Estimated by a model fitted to DFT

* tetragonal VNi3 (112)/cubic VN (100) junction: surrogate r2SCAN+rVV10 work of separation 2.85 J/m2
* tetragonal CuGaS2 (110)/rhombohedral RbIO3 (11-20) junction: surrogate r2SCAN+rVV10 work of separation 0.53 J/m2
* hexagonal Tc (10-11)/tetragonal Tb2O2Te (103) junction: surrogate r2SCAN+rVV10 (remark: this method failed a lab check: work of separation) work of separation 1.92 J/m2
* Imma MgB7(001) on Pnma SrZnO2(001): surrogate r2SCAN+rVV10 work of separation 2.41 J/m2
* hexagonal Ta3AlC2 (0001)/bcc Ta (110) junction: surrogate r2SCAN+rVV10 work of separation 5.65 J/m2
* rhombohedral RbHoS2 (10-14)/rhombohedral NaHF2 (01-12) junction: surrogate r2SCAN+rVV10 work of separation 0.39 J/m2
* P63/mmc Ti3Al(10-10) on Ibam V6Si5(110): surrogate r2SCAN+rVV10 work of separation 4.26 J/m2
* orthorhombic PtGe (011)/η′-Cu6Sn5 (001) junction: surrogate r2SCAN+rVV10 work of separation 1.97 J/m2
* R-3m KPrO2(10-14) on Fm-3m TmN(100): surrogate r2SCAN+rVV10 work of separation 0.74 J/m2
* Pm-3m PrHg(111) on Pm-3m TiIr3(111): surrogate r2SCAN+rVV10 work of separation 3.28 J/m2
* bcc Nb (110)/orthorhombic Y3GaO6 (110) junction: surrogate r2SCAN+rVV10 (remark: this method failed a lab check: work of separation) work of separation 1.46 J/m2
* cubic FeNi3 (100)/orthorhombic SrRuO3 (010) junction: surrogate r2SCAN+rVV10 work of separation 3.57 J/m2